Surrogate-model predictions

ML-estimated r²SCAN+rVV10 predicts that I4/mcm Co2B(110) on Im-3m Fe(110) has a work of separation of 4.8 J/m².
ML-estimated r²SCAN+rVV10 predicts that As2Se3 (010) with a LuRh2 (110) overlayer (remark: this method failed a lab check: work of separation) has a work of separation of 2.11 J/m².
ML-estimated r²SCAN+rVV10 predicts that AuSn (10-10) with a NbSb2 (001) overlayer has a work of separation of 1.85 J/m².
ML-estimated r²SCAN+rVV10 gives P63/mmc Re(0001) on I4/mmm In(101) a work of separation of 2.88 J/m².
ML-estimated r²SCAN+rVV10 gives CoAl(110) on YSi(111) (CrB structure) (remark: this method has passed no lab check, and failed one on pairs that react) a work of separation of 2.72 J/m².
ML-estimated r²SCAN+rVV10 gives MoO3 (100) with a Rb2HgO2 (110) overlayer a work of separation of 0.31 J/m².
ML-estimated r²SCAN+rVV10 gives Na3Sb (0001) with an Ir (111) overlayer (remark: this method failed a lab check: work of separation) a work of separation of 1.45 J/m².
ML-estimated r²SCAN+rVV10 predicts that Cu(001) on PdSi(111) (MnP structure) (remark: this method has passed no lab check, and failed one on pairs that react) has a work of separation of 2.82 J/m².